Estimated by a model fitted to DFT

- α-quartz SiO2 (space group P3221), Sb on Si's site next to Y on Si's site: ML-estimated hybrid DFT (HSE06) binding energy for (Sb$_{Si}$-Y$_{Si}$)$^{2+}$ formed from Sb$_{Si}^{+}$ + Y$_{Si}^{+}$ (isolated defects minus complex) 0.01 eV
- Ge, Se-Se pair (Se$_{Ge}$–Se$_{Ge}$): estimated hybrid DFT (HSE06) binding energy for p-type limit, E$_F$ = E$_v$ (isolated defects minus complex) -1.15 eV
- β-Ga2O3 (space group C2/m), Li on Ga's site next to Sr on Ga's site: estimated hybrid DFT (HSE06) binding energy for n-type limit, E$_F$ = E$_c$ (isolated defects minus complex) -0.6 eV
- m-HfO$_2$, N-In pair (N$_{i}$–In$_{Hf}$): ML-estimated hybrid DFT (HSE06) binding energy for (In$_{Hf}$-N$_{i}$)$^{0}$ formed from In$_{Hf}^{-}$ + N$_{i}^{+}$ (isolated defects minus complex) 0.59 eV
- GaN, Zr-B pair (Zr$_{Ga}$–B$_{Ga}$): ML-estimated hybrid DFT (HSE06) binding energy for neutral pair from neutral constituents (isolated defects minus complex) 0.16 eV
- HfZrO4 (space group Pc), B on Hf's site next to Y on Zr's site, an ordered alloy: ML-hybrid DFT (HSE06) binding energy for (B$_{Hf}$-Y$_{Zr}$)$^{4-}$ formed from B$_{Hf}^{3-}$ + Y$_{Zr}^{-}$ (isolated defects minus complex) -0.15 eV
- 3C-SiC, Te-P pair (Te$_{Si}$–P$_{Si}$): ML-hybrid DFT (HSE06) binding energy for (P$_{Si}$-Te$_{Si}$)$^{2+}$ formed from P$_{Si}^{+}$ + Te$_{Si}^{2+}$ + e⁻ (isolated defects minus complex) -0.55 eV
- Si, Cr-Ag pair (Cr$_{i}$–Ag$_{Si}$): surrogate hybrid DFT (HSE06) binding energy for (Ag$_{Si}$-Cr$_{i}$)$^{-}$ formed from Ag$_{Si}^{2-}$ + Cr$_{i}^{+}$ (isolated defects minus complex) 1.64 eV
- hexagonal La$_2$O$_3$, C-As pair (C$_{La}$–As$_{O}$): ML-hybrid DFT (HSE06) binding energy for (As$_{O}$-C$_{La}$)$^{8+}$ formed from As$_{O}^{7+}$ + C$_{La}^{+}$ (isolated defects minus complex) 1.76 eV
- zinc-blende InP (space group F-43m), Ag on In's site next to interstitial F: estimated hybrid DFT (HSE06) binding energy for (Ag$_{In}$-F$_{i}$)$^{3-}$ formed from Ag$_{In}^{2-}$ + F$_{i}^{-}$ (isolated defects minus complex) -0.56 eV
- GaAs, Y-O pair (Y$_{Ga}$–O$_{As}$): ML-estimated hybrid DFT (HSE06) binding energy for n-type limit, E$_F$ = E$_c$ (isolated defects minus complex) 1.14 eV
- AlN, Te-Cl pair (Te$_{N}$–Cl$_{N}$): ML-predicted hybrid DFT (HSE06) binding energy for (Cl$_{N}$-Te$_{N}$)$^{+}$ formed from Cl$_{N}^{0}$ + Te$_{N}^{+}$ (isolated defects minus complex) 0.44 eV